Machine-learning estimates, not calculations

We ran estimated r2SCAN+rVV10 on cubic Ag2MoO4(111) with a hexagonal TaS2(0001) overlayer (remark: this method failed a lab check: work of separation) and found that its interfacial work of separation is 0.44 J/m^2. When P42/mnm RuO2(110) on R3m KBrO3(11-20) is calculated with estimated r2SCAN+rVV10 (remark: this method failed a lab check: work of separation), the interfacial work of separation is 1.28 J/m^2. When Pm-3m TbHg(110) on Pm-3m LaAlO3(110) is calculated with estimated r2SCAN+rVV10 (remark: this method failed a lab check: work of separation), the interfacial work of separation is 1.96 J/m^2. When β-DyH2(111) with an orthorhombic Ni2Si(001) overlayer is calculated with estimated r2SCAN+rVV10, the interfacial work of separation is 2.56 J/m^2. We ran estimated r2SCAN+rVV10 on cubic RuAl(110) with a body-centered cubic Mo(110) overlayer and found that its interfacial work of separation is 5.01 J/m^2. When orthorhombic Mg2SiO4(101) with a trigonal Ag2F(01-11) overlayer is calculated with estimated r2SCAN+rVV10 (remark: this method failed a lab check: work of separation), the interfacial work of separation is 1.45 J/m^2. We ran estimated r2SCAN+rVV10 on R-3m Ti5Al2C3(0001) on Pm-3n Nb3Au(110) and found that its interfacial work of separation is 4.12 J/m^2. When a film of Fe(110) on Co2Si-type Ni2Si(101) is calculated with estimated r2SCAN+rVV10 (remark: this method has passed no lab check, and failed one on pairs that react), the interfacial work of separation is 4.6 J/m^2. When a film of Zr(0001) on Ga2O3(11−20) (corundum type) is calculated with estimated r2SCAN+rVV10 (remark: this method failed a lab check: a work of adhesion's change between two substrates), the interfacial work of separation is 3.97 J/m^2. We ran estimated r2SCAN+rVV10 on a film of Os(0001) on anti-CdI2-type Nb2C(01−12) (remark: this method has passed no lab check, and failed one on pairs that react) and found that its interfacial work of separation is 4.27 J/m^2. When antifluorite Rh2P(100) with a TiSi2(001) [Cmcm] overlayer is calculated with estimated r2SCAN+rVV10, the interfacial work of separation is 4.79 J/m^2. We ran estimated r2SCAN+rVV10 on a film of AgMg(110) on wolframite-type ZnWO4(010) (remark: this method failed a lab check: a work of adhesion's change between two substrates) and found that its interfacial work of separation is 1.02 J/m^2. We ran estimated r2SCAN+rVV10 on face-centered cubic Pb(111) with a cubic TiRu(110) overlayer and found that its interfacial work of separation is 2.43 J/m^2. When P4/mmm TiAl(001) on Pa-3 RuTe2(110) is calculated with estimated r2SCAN+rVV10 (remark: this method failed a lab check: work of separation), the interfacial work of separation is 3.41 J/m^2. We ran estimated r2SCAN+rVV10 on rhombohedral CuInO2(01-12) with an orthorhombic Zr3AlN(010) overlayer (remark: this method failed a lab check: work of separation) and found that its interfacial work of separation is 3.94 J/m^2. We ran estimated r2SCAN+rVV10 on hexagonal Ba4Ta2O9(10-10) with a face-centered cubic Pt(100) overlayer (remark: this method failed a lab check: work of separation) and found that its interfacial work of separation is 0.8 J/m^2. When R-3m KErTe2(0001) on P63/m Si3N4(10-10) is calculated with estimated r2SCAN+rVV10, the interfacial work of separation is 0.88 J/m^2. When cubic TiC(100) with a hexagonal Y5Ge3(10-10) overlayer is calculated with estimated r2SCAN+rVV10, the interfacial work of separation is 2.14 J/m^2. When P63/mmc Zr(0001) on P63/mmc V2AlC(0001) is calculated with estimated r2SCAN+rVV10, the interfacial work of separation is 4.38 J/m^2. When monoclinic BiSe2(10-1) with a hexagonal YSi2(11-20) overlayer is calculated with estimated r2SCAN+rVV10 (remark: this method failed a lab check: work of separation), the interfacial work of separation is 1.07 J/m^2. When cubic Ag2O(110) with a cubic PtAl(110) overlayer is calculated with estimated r2SCAN+rVV10 (remark: this method failed a lab check: work of separation), the interfacial work of separation is 3.36 J/m^2. We ran estimated r2SCAN+rVV10 on hexagonal BaAgP(10-10) with a chalcopyrite CuInTe2(001) overlayer and found that its interfacial work of separation is 1.11 J/m^2. When TiO2(110) [P42/mnm] with a hexagonal Zr3Al3C5(0001) overlayer is calculated with estimated r2SCAN+rVV10 (remark: this method failed a lab check: work of separation), the interfacial work of separation is 2.1 J/m^2. We ran estimated r2SCAN+rVV10 on face-centered cubic Al(110) with a W5Si3-type V5Si3(101) overlayer and found that its interfacial work of separation is 3.3 J/m^2. We ran estimated r2SCAN+rVV10 on cubic PbS(100) with a tetragonal Sr4As2O(001) overlayer and found that its interfacial work of separation is 0.77 J/m^2. When I-42d CuInSe2(110) on F-43m YPtSb(110) is calculated with estimated r2SCAN+rVV10, the interfacial work of separation is 1.24 J/m^2. When cubic TmAu(111) with a B1 ThSe(100) overlayer is calculated with estimated r2SCAN+rVV10, the interfacial work of separation is 1.63 J/m^2. We ran estimated r2SCAN+rVV10 on a film of TiAl(101) on monoclinic tungsten trioxide-type WO3(001) (remark: this method failed a lab check: a work of adhesion's change between two substrates) and found that its interfacial work of separation is 2.29 J/m^2. When a film of Al(111) on fluorite-type NiSi2(111) is calculated with estimated r2SCAN+rVV10 (remark: this method has passed no lab check, and failed one on pairs that react), the interfacial work of separation is 1.88 J/m^2. When cubic Cs2PtCl6(100) with a tetragonal Nb5Se4(110) overlayer is calculated with estimated r2SCAN+rVV10 (remark: this method failed a lab check: work of separation), the interfacial work of separation is 0.35 J/m^2. When F-43m ZnS(110) on P-3m1 Mg3Nb6O11(11-20) is calculated with estimated r2SCAN+rVV10, the interfacial work of separation is 1.07 J/m^2. We ran estimated r2SCAN+rVV10 on Pbam Pb3O4(100) on P-3m1 Ho2O2Se(0001) and found that its interfacial work of separation is 0.82 J/m^2.